Estimates, from a fitted model

In the case of NdTeI [P4/nmm], the room-temperature ML-estimated lattice parameter c is 0.956 nm.
Worth remembering: Cu0.995Zn0.005O has an ML-estimated band-gap energy of 1.37 eV.